Machine-learning estimates, not calculations

Formula	Space group	Case	Method	Remark	+1/0 charge-state transition energy above the VBM [eV]
HfO2	Pca21	one H atom in an interstitial position next to substitutional Nb on the Hf site	ML-HSE06	shallow levels aren't counted	3.72
4H-SiC	P63mc	As on Si's site next to Se on C's site	ML-HSE06	shallow levels aren't counted	3.04